Formula  Symmetry  Case  Method  Migration energy barrier [eV]
ScTi12VZn2Fe12  I4/mcm  Fe migration by the interstitial mechanism, path: the easiest  ML-r2SCAN on a learned potential's paths  0.62
Cu$_2$S$_3$Si  Cc  interstitial copper ($\mathrm{Cu_{i}}$) diffusion, ion charge: 1, path: the easiest  ML-r2SCAN on a learned potential's paths  0.13
silver copper vanadium oxide (Ag$_2$CuVO$_4$)  Cc  copper vacancy migration, ion charge: 2, path: the easiest  ML-HSE06 on a learned potential's paths  0.57
ScN (scandium(III) nitride)  Fm$\bar{3}$m  scandium vacancy migration, ion charge: 3, path: the easiest  ML-r2SCAN on a learned potential's paths  3.38
Ba4Zr3TiO12  I4mm  Ba migration by the vacancy mechanism, charge: 2, path: the easiest  ML-HSE06 on a learned potential's paths  4.04
ordered Mg$_{0.2}$Zn$_{0.8}$Se  R3m  interstitial zinc ($\mathrm{Zn_{i}}$) diffusion, ion charge: 2, path: the easiest  ML-r2SCAN on a learned potential's paths  0.63
ordered CdTe$_{0.875}$S$_{0.125}$  F$\bar{4}$3m  interstitial cadmium ($\mathrm{Cd_{i}}$) diffusion, ion charge: 2, path: the easiest  ML-r2SCAN+rVV10 on a learned potential's paths  0.51
Cu-Co compound Cu$_3$Co  Fm$\bar{3}$m  copper vacancy migration, path: the easiest  ML-r2SCAN on a learned potential's paths  0.63
MgO$_{32}$Si$_{16}$  P2/m  oxygen vacancy migration, ion charge: -2, path: the easiest  ML-r2SCAN on a learned potential's paths  1.30
tin titanium oxide (Sn$_2$Ti$_3$O$_8$)  C2/m  oxygen vacancy migration, ion charge: -2, path: the easiest  ML-HSE06 on a learned potential's paths  0.75
iron arsenide (Fe$_5$As$_7$)  I4mm  interstitial arsenic ($\mathrm{As_{i}}$) diffusion, path: the easiest  ML-r2SCAN on a learned potential's paths  0.55
barium germanide (BaGe$_3$)  P6$_3$/mmc  germanium vacancy migration, path: the easiest  ML-r2SCAN on a learned potential's paths  0.34
magnesium zinc beryllium oxide (MgZnBeO$_3$)  P6$_3$22  interstitial magnesium ($\mathrm{Mg_{i}}$) diffusion, ion charge: 2, path: the easiest  ML-HSE06 on a learned potential's paths  0.80
cesium rubidium selenide (CsRbSe)  P4/nmm  cesium vacancy migration, ion charge: 3, path: the easiest  ML-HSE06 on a learned potential's paths  0.34
BaSnO$_3$ (barium metastannate)  Pnma  barium vacancy migration, ion charge: 2, path: the easiest  ML-r2SCAN on a learned potential's paths  3.78
silver bismuth zirconium sulfide (AgBiZrS$_4$)  Imma  interstitial bismuth ($\mathrm{Bi_{i}}$) diffusion, ion charge: 1, path: the easiest  ML-r2SCAN+rVV10 on a learned potential's paths  0.70